Surrogate-model predictions

{"formula": "cubic Tl₂PtCl₆(100) covered by orthorhombic Cs₂P₃(001)", "xc": "estimated r2SCAN+rVV10", "work of separation [J/m²]": 0.92}
{"formula": "cubic Ca₃BiN(100) covered by tetragonal Sr₄As₂O(001)", "xc": "estimated r2SCAN+rVV10", "work of separation [J/m²]": 0.96}
{"formula": "orthorhombic LaAsTe(001) covered by hexagonal MoN(10-10)", "xc": "estimated r2SCAN+rVV10", "remark": "this method failed a lab check: work of separation", "work of separation [J/m²]": 1.32}
{"formula": "marcasite-type CuSe₂(101) covered by A15 Cr₃Si(100)", "xc": "estimated r2SCAN+rVV10", "work of separation [J/m²]": 3.19}
{"formula": "bcc Li(100) covered by hexagonal Ta₂GaC(0001)", "xc": "estimated r2SCAN+rVV10", "work of separation [J/m²]": 2.39}
{"formula": "cubic KCl(100) covered by hexagonal Pt₂B(0001)", "xc": "estimated r2SCAN+rVV10", "remark": "this method failed a lab check: work of separation", "work of separation [J/m²]": 0.52}
{"formula": "cubic YMg(110) covered by cubic LaRu₂(110)", "xc": "estimated r2SCAN+rVV10", "work of separation [J/m²]": 2.92}
{"formula": "hexagonal Zr₃Al₃C₅(0001) covered by cubic ZrN(100)", "xc": "estimated r2SCAN+rVV10", "work of separation [J/m²]": 1.92}
{"formula": "Fm-3m Co2MnSi(110) on Fm-3m CdO(100)", "xc": "estimated r2SCAN+rVV10", "remark": "this method failed a lab check: work of separation", "work of separation [J/m²]": 1.55}
{"formula": "R-3m Ba2PCl(01-12) on R-3m NaYS2(0001)", "xc": "estimated r2SCAN+rVV10", "work of separation [J/m²]": 0.95}
{"formula": "orthorhombic SrNbO₃(010) covered by C15 ScNi₂(111)", "xc": "estimated r2SCAN+rVV10", "work of separation [J/m²]": 2.69}
{"formula": "hexagonal MoS₂(0001) covered by pyrite-type PdSb₂(111)", "xc": "estimated r2SCAN+rVV10", "remark": "this method failed a lab check: work of separation", "work of separation [J/m²]": 0.77}
{"formula": "chalcopyrite CaGeN₂(100) covered by trigonal SrMg₂As₂(10-11)", "xc": "estimated r2SCAN+rVV10", "work of separation [J/m²]": 1.31}
{"formula": "tetragonal ScVO₄(100) covered by WC-type MoP(10-11)", "xc": "estimated r2SCAN+rVV10", "remark": "this method failed a lab check: work of separation", "work of separation [J/m²]": 1.08}
{"formula": "chalcopyrite AgGaTe₂(103) covered by hexagonal WS₂(0001)", "xc": "estimated r2SCAN+rVV10", "work of separation [J/m²]": 0.22}
{"formula": "α-Ga(100) covered by delafossite PtCoO₂(0001)", "xc": "estimated r2SCAN+rVV10", "work of separation [J/m²]": 5.07}